Machine-learning estimates, not calculations

o-HfO2 (space group Pca21), extra H atom between lattice sites and substitutional In on the Hf site on neighbouring sites
functional: estimated HSE06
remark: shallow levels aren't counted
position of the 0/-2 level above the VBM: 4.23 eV